Rough figures, taken from calculations and perturbed at random.

Estimated Ec(top layer) - Ec(bottom layer) for BiTeBr on BiTeI (approximate r²SCAN+rVV10 with HSE06 band edges): -0.43 eV.
System: a nearest-neighbor Ti_Si–Ge_Si pair in β-trisilicon tetranitride; functional: approximate DFT-HSE06; metastable (-2/-1) defect level below the bottom of the conduction band: 0.15 eV.
Modelling the crystalline ReZr/a-Al2O3 interface, with 2 interfacial O atoms per nm² (remark: a learned potential made the glass) with approximate DFT-r2SCAN, one finds that the work of adhesion Wad for rigid separation is 3.12 J m⁻².
What does approximate DFT-r2SCAN give for the highest transition state energy for dopant hopping of Cr migration by the vacancy mechanism in Ir (Fm-3m, fcc, on Ir's site, paired with a vacancy of Ir)? 1.8 eV.
For a nearest-neighbor O_i–Ti_Ga pair in beta-gallium sesquioxide (C2/m), the approximate DFT-HSE06 Eb (energy cost of separating the pair) for (Ti_Ga-O_i)^{-1} formed from Ti_Ga^{+1} + O_i^{-2} is 1.6 eV.
Method: approximate DFT-HSE06; property: migration energy along [0 0 1]; structure: interstitial Ge (Ge_i) diffusion in ordered Hf0.5Zr0.5O2 (Pc, ordered ferroelectric, charge state 0); value: about 1.07 eV.
If approximate HSE06 + SOC is used for GaAs0.8125Sb0.1875/In0.0625Al0.875Ga0.0625As on GaAs(001), the resulting Ec(second layer) - Ec(first layer) is about 0.2 eV.
